Approximate values from a learned model for real and hypothetical materials (not calculations):

- Pb/AlAs(110): ML-r2SCAN meta-GGA interfacial energy per unit area (γ_int) 0.8 J m-2
- ErAu/GaSb(110): ML-r2SCAN meta-GGA interfacial energy per unit area (γ_int) 0.0 J m-2
- AuSn on diamond(110): ML-r2SCAN meta-GGA interfacial energy per unit area (γ_int) 4.3 J m-2
- AuCu3/In2AsP(110): ML-r2SCAN meta-GGA interfacial energy per unit area (γ_int) 0.8 J m-2
- BaSi/GaN(000-1): ML-r2SCAN meta-GGA interfacial energy per unit area (γ_int) 0.9 J m-2
- ScNi2 on AlN(000-1): ML-r2SCAN meta-GGA interfacial energy per unit area (γ_int) 1.7 J m-2
- HfPt3/Cd2SeTe(001): ML-r2SCAN meta-GGA interfacial energy per unit area (γ_int) 1.2 J m-2
- Pt3In/α-Ga2O3(0001): ML-r2SCAN meta-GGA interfacial energy per unit area (γ_int) 1.3 J m-2
- Os/AlSb(001): ML-r2SCAN meta-GGA interfacial energy per unit area (γ_int) 1.5 J m-2
- Eu/H-terminated diamond(100): ML-r2SCAN meta-GGA interfacial energy per unit area (γ_int) 0.6 J m-2
- PtTe2/InGaAs2(110): ML-r2SCAN meta-GGA interfacial energy per unit area (γ_int) 0.6 J m-2
- Er5Si3/Si(100), with Zn segregated at the interface: ML-r2SCAN meta-GGA interfacial energy per unit area (γ_int) 0.5 J m-2
- Ti2N/3C-SiC(110): ML-r2SCAN meta-GGA interfacial energy per unit area (γ_int) 2.0 J m-2
- Pt3Sn/diamond(110): ML-r2SCAN meta-GGA interfacial energy per unit area (γ_int) 4.3 J m-2
- MgRh/InP(100): ML-r2SCAN meta-GGA interfacial energy per unit area (γ_int) -0.2 J m-2
- Ni2Si/GaN(10-10): ML-r2SCAN meta-GGA interfacial energy per unit area (γ_int) 1.8 J m-2
- WRh3/CdS(10-10): ML-r2SCAN meta-GGA interfacial energy per unit area (γ_int) 1.2 J m-2
- Be5Au on SiGe(110): ML-r2SCAN meta-GGA interfacial energy per unit area (γ_int) 1.0 J m-2
- CoSn2/CdTe(110): ML-r2SCAN meta-GGA interfacial energy per unit area (γ_int) 0.5 J m-2
- MgY/InP(100): ML-r2SCAN meta-GGA interfacial energy per unit area (γ_int) -2.0 J m-2
- NbS/GaN(000-1): ML-r2SCAN meta-GGA interfacial energy per unit area (γ_int) 0.9 J m-2
- Lu/ZnO(000-1): ML-r2SCAN meta-GGA interfacial energy per unit area (γ_int) -7.1 J m-2
- ScIr2/InGaAs2(001): ML-r2SCAN meta-GGA interfacial energy per unit area (γ_int) 0.4 J m-2
- Au/GaN(10-10): ML-r2SCAN meta-GGA interfacial energy per unit area (γ_int) 1.5 J m-2
- Nb3Pt/InGaAs2(110): ML-r2SCAN meta-GGA interfacial energy per unit area (γ_int) 0.8 J m-2
- CuZn/ZnS(001): ML-r2SCAN meta-GGA interfacial energy per unit area (γ_int) 1.0 J m-2
- V2Ga5 on CdZnTe2(110): ML-r2SCAN meta-GGA interfacial energy per unit area (γ_int) 1.1 J m-2
- Ta2Co/In2AsP(001): ML-r2SCAN meta-GGA interfacial energy per unit area (γ_int) 0.4 J m-2
- NiSi/AlAs(110): ML-r2SCAN meta-GGA interfacial energy per unit area (γ_int) 1.4 J m-2
- Ta3B4/Cd2SeTe(001): ML-r2SCAN meta-GGA interfacial energy per unit area (γ_int) 1.6 J m-2
- Sm/ZnTe(001): ML-r2SCAN meta-GGA interfacial energy per unit area (γ_int) -2.3 J m-2
- YC2/AlSb(001): ML-r2SCAN meta-GGA interfacial energy per unit area (γ_int) 0.0 J m-2